Compound, Space group, Functional, Result
AlxGa1−xN (x = 0.125)/In0.25Al0.5625Ga0.1875N heterojunction grown on GaN(0001), -, ML-HSE06 + spin-orbit coupling, estimated band gap Eg of Al0.125Ga0.875N 3.5 eV
CrMnO6Ru, P4_2nm, ML-r2SCAN+U, lattice vibrational free energy at 100 K 76 meV per atom
CaCuSn3, Cmmm, ML-r2SCAN meta-GGA, imaginary part of the relative permittivity at 633 nm 23
HfY3, Imm2, ML-r2SCAN meta-GGA, CIELAB lightness L* 79
RbHgRhF6, C2, ML-r2SCAN+U shifted to the HSE06 gap, Abbe number 29
cesium tetrachloromanganate(II), I4/mmm, ML-r2SCAN+rVV10, dE_g/dP -25 meV/GPa
Sr16ScNb2Ga4Ag2, C2/m, ML-r2SCAN meta-GGA, mean imaginary dielectric constant ε₂ due to interband transitions at wavelengths of 800 to 2500 nm 31
Ta5C3N3, P-31m, ML-r2SCAN meta-GGA, spectral width of the indefinite-permittivity range 0.01 eV